## SnMgRb$_2$Br$_6$ in P2$_1$/c
ML-r²SCAN+rVV10 shifted to the HSE06 gap results
optical constant n at 589 nm: 2.0

## LaSbSe in C2/m
ML-r²SCAN+rVV10 shifted to the HSE06 gap results
optical constant n at 589 nm: 3.9

## In$_2$FeS$_4$ in P$\bar{3}$m1
ML-r²SCAN+rVV10 shifted to the HSE06 gap results
optical constant n at 589 nm: 2.6

## C$_{26}$H$_{48}$Ti$_2$O$_4$ in P$\bar{1}$
ML-r²SCAN+rVV10 shifted to the HSE06 gap results
optical constant n at 589 nm: 1.7

## Rb$_4$SeS$_5$ in Fm$\bar{3}$m
ML-r²SCAN+rVV10 shifted to the HSE06 gap results
optical constant n at 589 nm: 2.2

## GdCeH$_2$I$_4$ in P$\bar{6}$m2
ML-r²SCAN+rVV10 shifted to the HSE06 gap results
optical constant n at 589 nm: 2.1

## GeMn$_3$Cl$_8$ in R$\bar{3}$m
ML-r²SCAN+U+rVV10 shifted to the HSE06 gap results
optical constant n at 589 nm: 2.0

## Sr$_3$O$_4$H$_2$ in P$\bar{4}$
ML-r²SCAN+rVV10 shifted to the HSE06 gap results
optical constant n at 589 nm: 1.8

## PaRb$_5$O$_5$ in C2/m
ML-r²SCAN shifted to the HSE06 gap results
optical constant n at 589 nm: 1.8

## ScCsSrS$_3$ in P2$_1$/m
ML-r²SCAN shifted to the HSE06 gap results
optical constant n at 589 nm: 2.2

## NpOF in Pmmn
ML-r²SCAN shifted to the HSE06 gap results
optical constant n at 589 nm: 2.1

## RbGaS2 in I4/mcm
ML-r²SCAN+rVV10 shifted to the HSE06 gap results
optical constant n at 589 nm: 2.1

## CrTlNaO₄ in #11
ML-r²SCAN shifted to the HSE06 gap results
optical constant n at 589 nm: 2.1

## Ge$_{16}$H$_{11}$NO in P$\bar{1}$
ML-r²SCAN+rVV10 shifted to the HSE06 gap results
optical constant n at 589 nm: 3.3

## NaAuF2 in P1
ML-r²SCAN shifted to the HSE06 gap results
optical constant n at 589 nm: 1.9

## Al$_3$NaRb$_2$Br$_9$Cl$_3$ in P$\bar{1}$
ML-r²SCAN+U shifted to the HSE06 gap results
optical constant n at 589 nm: 1.7

## Bi$_2$Tl$_3$SeClF$_{12}$ in P$\bar{1}$
ML-r²SCAN+rVV10 shifted to the HSE06 gap results
optical constant n at 589 nm: 1.9

## BiAgPd$_2$S$_4$ in Fmm2
ML-r²SCAN shifted to the HSE06 gap with spin–orbit coupling results
optical constant n at 589 nm: 4.1

## CaHI$_2$ in C2/m
ML-r²SCAN+rVV10 shifted to the HSE06 gap results
optical constant n at 589 nm: 1.9

## C₃H₅CdNO₂Se in I-4
ML-r²SCAN+rVV10 shifted to the HSE06 gap results
optical constant n at 589 nm: 1.9

## MgB$_4$O$_7$ in Pmn2$_1$
ML-r²SCAN shifted to the HSE06 gap results
optical constant n at 589 nm: 1.7

## NbBaAsH$_6$ in P312
ML-r²SCAN shifted to the HSE06 gap results
optical constant n at 589 nm: 2.8

## MoCa$_3$N$_4$ in Pnma
ML-r²SCAN shifted to the HSE06 gap results
optical constant n at 589 nm: 2.5

## Ti$_2$FeSrO$_6$ in P4$_2$/nmc
ML-r²SCAN+U shifted to the HSE06 gap results
optical constant n at 589 nm: 2.6